Crystal & Symmetry & Method & Root mean square (RMS) electron velocity on the Fermi surface [×10⁵ m/s] \\
\hline
Ca$_{4}$CuAu & C2/c, #15 & ML-r²SCAN & 3.94 \\
NpSb$_{2}$Se$_{4}$ & R3m, #160 & ML-r²SCAN & 2.37 \\
ZrTiAu & I4mm, #107 & ML-r²SCAN & 4.33 \\
CaPd$_{2}$Ni$_{6}$ & P4$_{2}$/mnm, #136 & ML-r²SCAN & 2.87 \\
ZnPt$_{2}$O$_{4}$ & I4$_{1}$/a, #88 & ML-r²SCAN & 2.87 \\
Sr2Ir3Sn & R-3m & ML-r²SCAN & 3.85 \\
YZnAlGe$_{2}$ & P3m1, #156 & ML-r²SCAN & 5.74 \\
NbRuCa & P$\bar{6}$2m, #189 & ML-r²SCAN & 3.17 \\
MgMnSbO$_{6}$ & P$\bar{3}$1c, #163 & ML-r2SCAN+U & 1.34 \\
AgSc5 & Cm & ML-r²SCAN & 1.89 \\
Ti$_{6}$In$_{2}$Ga & P$\bar{6}$2m, #189 & ML-r²SCAN & 2.01 \\
CaY$_{3}$Si$_{6}$Rh & C2, #5 & ML-r²SCAN & 3.61 \\
V$_{2}$Rh$_{5}$GaP$_{2}$ & P4/mbm, #127 & ML-r²SCAN & 2.31 \\
CaLa$_{2}$Cu$_{8}$ & C2/m, #12 & ML-r²SCAN & 4.10 \\
Ti$_{3}$V$_{3}$Au$_{2}$ & Pmm2, #25 & ML-r²SCAN & 1.86 \\
Y$_{3}$ScSi$_{4}$ & P4/mmm, #123 & ML-r²SCAN & 3.97 \\
Sr$_{2}$Rh$_{4}$AuGe$_{3}$ & P$\bar{4}$m2, #115 & ML-r²SCAN & 4.60 \\
Sr$_{3}$Ag$_{2}$In$_{9}$ & Immm, #71 & ML-r²SCAN & 6.62 \\
TaNb$_{6}$VW$_{2}$ & C2/m, #12 & ML-r²SCAN & 3.74 \\
Ca3Pd3Al & C2/m & ML-r²SCAN & 4.92 \\
Ca$_{2}$NiSn$_{6}$ & P$\bar{3}$m1, #164 & ML-r²SCAN & 7.19 \\
CaCrAgGe$_{2}$ & I$\bar{4}$m2, #119 & ML-r²SCAN & 5.10 \\
VFe5NiPd5 & Ima2 & ML-r²SCAN & 3.65 \\
Zn$_{2}$Ge & P4/nmm, #129 & ML-r²SCAN & 11.2 \\
Pt$_{7}$GaSi$_{2}$ & I4/mmm, #139 & ML-r²SCAN & 5.64 \\
LaHf4Cu2O & P21212 & ML-r²SCAN & 2.20 \\
CaLaCu4Si3Au & I4mm & ML-r²SCAN & 7.44 \\
La$_{5}$ScAs$_{6}$ & C2/m, #12 & ML-r²SCAN & 3.27 \\
Ti7Mo & C2/m & ML-r²SCAN & 2.00 \\
Co$_{4}$AgAl$_{5}$ & Pnma, #62 & ML-r²SCAN & 5.06 \\
Co$_{2}$Ge (dicobalt germanide) & P6$_{3}$/mmc, #194 & ML-r²SCAN & 2.27 \\
Ba2SrIn2Sb4 & C2/m & ML-r2SCAN+rVV10 & 4.10 \\